Neither calculated nor measured, every value below is a machine-learned model's estimate of what the named method would find. Some random noise has been added.

Within estimated HSE06, the binding energy E_b (neutral pair from neutral constituents, isolated defects minus complex) for the (Ag_Cu–S_O) defect complex in cuprite (cuprous oxide) comes to 0.0 eV.
The table lists the estimated HSE06 binding energy (drop in energy from two distant neutral defects to one neutral pair) for the P-on-S substitution adjacent to the S adatom in single-layer MoS2 as 2.3 eV.
For the E_b (neutral defects, isolated defects minus complex) for the complex formed by a substitutional Cr impurity at the Si site and an interstitial vanadium atom in zinc-blende SiC, the estimated HSE06 value is 3.26 eV.
Method: estimated HSE06; property: pair binding energy; structure: an adsorbed Al atom as a nearest neighbour of an extra B atom on the monolayer in single-layer MoSe2 (remark: all defects neutral); value: 0.80 eV.
Within estimated HSE06, the complex binding energy (neutral pair from neutral constituents, energy released on pairing) for a boron interstitial next to a manganese atom occupying a zirconium lattice site (B$_\text{i}$–Mn$_\text{Zr}$) in baddeleyite (ZrO$_2$) comes to 5.39 eV.
For Ge on Cu's site next to H on O's site in Cu2O (Pn-3m), the complex binding energy for neutral defects (> 0 is attractive) expected from estimated HSE06 is about 1.2 eV.
Modelling In on Al's site next to P on As's site in zinc-blende AlAs (F-43m) with estimated HSE06, one finds that the pair binding energy (neutral pair from neutral constituents, > 0 is attractive) is 0.6 eV.
Turning to interstitial Cl next to interstitial Zn in MgO (Fm-3m), the estimated HSE06 binding energy E_b for neutral pair from neutral constituents (isolated defects minus complex) amounts to 7.33 eV.
The estimated HSE06 functional places the pairing energy (neutral pair from neutral constituents, positive = bound) for a vacant O site next to a substitutional P impurity at the Hf site in HfSiO4 (#141) at 2.6 eV.
The binding energy of the complex (> 0 is attractive) for neutral pair from neutral constituents for interstitial C next to interstitial Ni in 2H-MoS2 (P63/mmc), according to estimated HSE06, is about 0.23 eV.
The short answer is that the estimated HSE06 Eb for neutral pair from neutral constituents (> 0 is attractive) for a complex of the F self-interstitial and a Si-for-F substitution in cubic CaF2 is about 3.7 eV.
The value we adopt for the estimated HSE06 complex binding energy (sum of the two neutral formation energies minus that of the neutral pair) of a pair of adjacent defects in single-layer WS2 comprising one Bi atom in place of a host S atom and an added N atom on top of the layer is 0.6 eV.
The estimated HSE06 data give the association energy for neutral pair from neutral constituents (positive if bound) for Au in an interstitial position adjacent to substitutional Cr on the Sr site in tetragonal strontium titanium oxide (I4/mcm) as 4.8 eV.
The estimated HSE06 functional places the E_b (positive means attraction) for neutral pair from neutral constituents for the complex formed by interstitial F and a Bi dopant on a Te site (F_i–Bi_Te) in zinc telluride (No. 216) at about 1.3 eV.
The estimated HSE06 E_bind (neutral pair from neutral constituents, energy cost of separating the pair) for S on O's site next to vanadium on Si's site in Si2N2O (Cmc21) is about 0.3 eV.
Estimated HSE06 | the (Ba_Zn + As_O) complex in wurtzite ZnO (P63mc) | E_b (positive if bound) for neutral pair from neutral constituents | about -1.18 eV
Here the binding energy (positive if they attract) (between neutral defects) for the Sc–Ru complex (Sc(i)–Ru(La)) in A-lanthana is given by estimated HSE06 as 4.0 eV.
